According to ML-r2SCAN+U, Ba2Sr2AlFe3O12 (I-4m2) has a log moment slope with log volume of 0.40. At the ML-r2SCAN level, Ca₂Mg₈V₁₅Au₄ (R3̄m) shows a log moment slope with log volume of 2.74. According to ML-r2SCAN+rVV10, C6H4Cl2CuN2Nb (P21/m) has a log moment slope with log volume of 0.12. According to ML-r2SCAN, V₆MgGe (Pm3̄) has a log moment slope with log volume of 3.67. According to ML-r2SCAN, Ni₃GaN (P3₁12) has a log moment slope with log volume of 5.36. According to ML-r2SCAN, Mn₂Ir (P3̄m1) has a log moment slope with log volume of 0.78. At the ML-r2SCAN level, Y₂Cu₆Al (P3̄m1) shows a log moment slope with log volume of 0.48. At the ML-r2SCAN level, Co₄IrPd₄ (P6₃/mmc) shows a log moment slope with log volume of 0.37.